BaLa2CaO5 (I4/mcm) (at 300 K) was studied in ML-DFT (r2SCAN), where its lattice thermal conductivity along the c axis equals 1.91 W m⁻¹ K⁻¹.
Gd3 O3 S1 (R-3, rhombohedral) (evaluated at temperature T = 300 K) was studied in ML-DFT (r2SCAN), where its lattice thermal conductivity along the c axis equals 8.9 W m⁻¹ K⁻¹.
Within ML-r²SCAN+U, Bi3 Mn2 Ni1 O9 (P-6m2, hexagonal) (evaluated at temperature T = 300 K) is found to have a lattice thermal conductivity along the c axis of 2.01 W m⁻¹ K⁻¹.
Within ML-r²SCAN+U, Co1 F1 Li1 O4 Se1 (P-1, triclinic) (evaluated at temperature T = 300 K) is found to have a lattice thermal conductivity along the c axis of 3.27 W m⁻¹ K⁻¹.
Within ML-r²SCAN+U, C2 Ce1 K1 O6 (C2/c, monoclinic) (evaluated at temperature T = 300 K) is found to have a lattice thermal conductivity along the c axis of 1.36 W m⁻¹ K⁻¹.
Within ML-DFT (r2SCAN), Ca1 O24 Ti4 V6 (R-3, rhombohedral) (evaluated at temperature T = 300 K) is found to have a lattice thermal conductivity along the c axis of 1.44 W m⁻¹ K⁻¹.
Within ML-DFT (r2SCAN), Ga1 La3 Mn1 S7 (P63, hexagonal) (evaluated at temperature T = 300 K) is found to have a lattice thermal conductivity along the c axis of 2.37 W m⁻¹ K⁻¹.
Within ML-r²SCAN+U, GaCrGeO6 (P42nm) (at 300 K) is found to have a lattice thermal conductivity along the c axis of 11.3 W m⁻¹ K⁻¹.
Within ML-r²SCAN+U, ScCrTeO6 (P-31c) (at 300 K) is found to have a lattice thermal conductivity along the c axis of 12.0 W m⁻¹ K⁻¹.
Within ML-r²SCAN+rVV10, Ag2 Li4 Po1 Te2 (P-3m1, trigonal) (evaluated at temperature T = 300 K) is found to have a lattice thermal conductivity along the c axis of 0.70 W m⁻¹ K⁻¹.
Within ML-r²SCAN+rVV10, Br3 Mg1 Rb1 (Pnma, orthorhombic) (evaluated at temperature T = 300 K) is found to have a lattice thermal conductivity along the c axis of 0.66 W m⁻¹ K⁻¹.
Within ML-r²SCAN+rVV10, Be4 P2 Te1 (Ama2, orthorhombic) (evaluated at temperature T = 300 K) is found to have a lattice thermal conductivity along the c axis of 10.1 W m⁻¹ K⁻¹.
N3 Nb1 Sr2 (C2/c, monoclinic) (evaluated at temperature T = 300 K) was studied in ML-DFT (r2SCAN), where its lattice thermal conductivity along the c axis equals 2.34 W m⁻¹ K⁻¹.
Within ML-DFT (r2SCAN), NaGd2CuS4 (Cmcm) (at 300 K) is found to have a lattice thermal conductivity along the c axis of 1.79 W m⁻¹ K⁻¹.
Within ML-DFT (r2SCAN), Ba1 Ge7 P12 (R-3, rhombohedral) (evaluated at temperature T = 300 K) is found to have a lattice thermal conductivity along the c axis of 2.62 W m⁻¹ K⁻¹.
NASICON-type SrTi4(PO4)6 (evaluated at temperature T = 300 K) was studied in ML-DFT (r2SCAN), where its lattice thermal conductivity along the c axis equals 1.53 W m⁻¹ K⁻¹.